| formula | symmetry | system | functional | remark | result |
|---|---|---|---|---|---|
| In0.75Ga0.25As/InP, pseudomorphic on InP(110) | - | - | ML-HSE06 + SOC | this method failed a lab check | conduction band lineup (InP measured from In0.75Ga0.25As) 0.37 eV |
| Li2MgBr4 | Cmmm | Zn on Li's site | ML-r2SCAN with HSE06 band edges | further charges may be stable | (-/0) thermodynamic transition level above the valence band edge 4.34 eV |
| a-Al2O3 covered by crystalline PtTa | - | - | ML-r2SCAN | a learned potential made the glass; this method failed a lab check | effective work function (EWF) 4.49 eV |
| Sr3Y4O9 | R3 | (3-1-21) surface | ML-r2SCAN | - | surface energy γ 1.19 J m⁻² |